Machine-learning estimates, not calculations

{"compound": "silicon", "system": "interstitial Cr next to P occupying one Si site", "method": "ML-predicted HSE06", "remark": "shallow levels aren't counted", "+1/0 thermodynamic level (from VBM) [eV]": 1.11}
{"compound": "beta-Ga2O3", "space_group": "C2/m", "system": "first-neighbour pair formed by a single P atom replacing Ga and an extra Li atom between lattice sites", "method": "ML-HSE06", "remark": "shallow levels aren't counted", "+3/+1 level below the conduction band minimum [eV]": 0.96}
{"compound": "4H-SiC", "system": "Au_Si substitutional defect immediately neighbouring Sb at a site normally held by C", "method": "estimated HSE06", "remark": "shallow levels aren't counted", "ε(+1/0) referenced to the valence band edge [eV]": 0.63}
{"compound": "wurtzite GaN", "system": "substitutional S on the N site next to substitutional Ti on the Ga site", "method": "ML-estimated HSE06", "remark": "shallow levels aren't counted", "distance of the +2/+1 level below the conduction band [eV]": 1.19}
{"compound": "monoclinic HfO2", "system": "Y on Hf's site next to interstitial O", "method": "surrogate HSE06", "energy released by the reaction Y_Hf(-1) + O_i(+2) → Y_Hf–O_i(+1) [eV]": 0.94}
{"compound": "zinc-blende CdTe", "space_group": "F-43m", "system": "single C atom replacing Cd adjacent to Ti occupying one Cd site", "method": "surrogate HSE06", "remark": "shallow levels aren't counted", "transition level above valence band (+2/0) [eV]": 0.92}
{"compound": "monoclinic ZrO2", "system": "first-neighbour pair formed by the Cu_Zr substitutional defect and substitutional Si on the Zr site", "method": "ML-HSE06", "remark": "shallow levels aren't counted", "E(-1/-2) − E_VBM [eV]": 2.04}
{"compound": "α-Al2O3", "system": "Li_i defect and As substituting for Al side by side", "method": "surrogate HSE06", "fixed-charge binding energy (q = +3) [eV]": -0.73}